Properties predicted by machine learning (not first-principles results):

Task: estimate the ML-r2SCAN result for Au4Cu3Mn (Pmma).
Answer: plasma frequency 5.87 eV

Task: estimate the ML-r2SCAN result for Co3Si9Mo8C6 (P-3m1).
Answer: plasma frequency 2.92 eV

Q: What does ML-r2SCAN give for Al2Nb4B3C3 (Pc)?
A: The plasma frequency is 3.53 eV.

Task: estimate the ML-r2SCAN, from the Fermi surface result for Ag2Po3 (C2/m).
Answer: average plasma frequency 4.39 eV